Neural-network predictions for possibly hypothetical materials:

Task: estimate the ML-r²SCAN result for SrNi7Sb2As (C2/m).
Answer: hydrostatic bulk modulus 117 GPa

Task: estimate the ML-r²SCAN result for Y6Lu2Al3Ge5 (P21/m).
Answer: elastic constant (C33) 149 GPa

Q: What does ML-r²SCAN give for Y7Hf3P8Os12 (P4mm)?
A: The wavelength (dip in reflectance) is 563 nm.

Q: What does ML-r²SCAN shifted to the HSE06 gap give for Ba3Ca3Mo2N8 (P212121)?
A: The refractive index at 589 nm is 2.5.